Machine-learning estimates, not calculations

4H-SiC (space group P63mc), Cl on C's site next to Te on Si's site | ML-predicted HSE06 | complex binding energy (Cl_C^{•} + Te_Si^{•} → (Cl_C–Te_Si)^{••}, energy cost of separating the pair): 1.27 eV
o-hafnium dioxide (space group Pca21, orthorhombic), Sn–Y defect pair (SnHf–YHf) | ML-HSE06 | complex binding energy (Sn_Hf^{×} + Y_Hf^{•} → (Sn_Hf–Y_Hf)^{•}, energy cost of separating the pair): 0.2 eV
wurtzite gallium mononitride (space group P63mc, hexagonal), I–Ti defect pair (IN–TiGa) | ML-HSE06 | complex binding energy (Fermi level in the middle of the gap, energy cost of separating the pair): -0.66 eV